{"formula": "Eu5Ta4O15", "sg": "P-3m1", "xc": "ML-r2SCAN", "spin polarization of the current [%]": 75}
{"formula": "LaNbFe2Ge3", "sg": "P4/mmm", "xc": "ML-r2SCAN", "spin polarization of the current [%]": 24}
{"formula": "FeAlSi2", "sg": "Cmcm", "xc": "ML-r2SCAN", "spin polarization of the current [%]": 20}
{"formula": "Na2V12P7", "sg": "P-6", "xc": "ML-r2SCAN", "spin polarization of the current [%]": 1}
{"formula": "CrCo2Au", "sg": "R-3m", "xc": "ML-r2SCAN", "spin polarization of the current [%]": 28}
{"formula": "TiMnFeAl", "sg": "F-43m", "xc": "ML-r2SCAN", "spin polarization of the current [%]": 57}
{"formula": "Sr3CuAg3", "sg": "Imm2", "xc": "ML-r2SCAN", "spin polarization of the current [%]": 1}
{"formula": "ScCrFe10", "sg": "Pmmm", "xc": "ML-r2SCAN", "spin polarization of the current [%]": 47}
{"formula": "YZn2Fe5Cr5", "sg": "Imm2", "xc": "ML-r2SCAN", "spin polarization of the current [%]": 26}
{"formula": "HfVRh6", "sg": "I-43m", "xc": "ML-r2SCAN", "spin polarization of the current [%]": -3}
{"formula": "Mo28H12F2I2Tl4Se12", "sg": "P-1", "xc": "ML-r2SCAN+rVV10", "spin polarization of the current [%]": 2}
{"formula": "Ti3Ir", "sg": "Fm-3m", "xc": "ML-r2SCAN", "spin polarization of the current [%]": 21}